Values estimated by a neural network for known or invented materials (not first-principles results):

We ran ML-r2SCAN meta-GGA on AlNi9Sn2 (P4/mmm) and found that its Pugh's ductility index (B/G) is 2.09.